ordered Ti0.5Zr0.5O2(2 1 0) slab [Pban] by ML-r²SCAN -> E_surf 1.08 J m⁻²
BaSnTe4(1 0 -1) slab [C2] by ML-r²SCAN -> E_surf 0.19 J m⁻²
Sc3ReN4 [P63/mmc], (10-10) surface by ML-r²SCAN -> E_surf 1.85 J m⁻²
AgPdFeF6(1 1 0) slab [P42nm] by ML-r²SCAN -> E_surf 0.44 J m⁻²
BaLaRh2N2(1 1 2) slab [P-4m2] by ML-r²SCAN -> E_surf 1.08 J m⁻²
Sr2Pt4AlSi3(1 0 0) slab [P-4m2] by ML-r²SCAN -> E_surf 1.07 J m⁻²
Sc2Ir2O7(1 1 1) slab [Fd-3m] by ML-r²SCAN -> E_surf 1.50 J m⁻²
Ta6TiAl4N3 [P4/mmm], (100) surface by ML-r²SCAN -> E_surf 1.95 J m⁻²